Estimated by a model fitted to DFT

Task: estimate the estimated r2SCAN+rVV10 result for the CsCl-type NdCd (110)/fcc Cu (111) interface.
Answer: work of separation 2.51 J/m²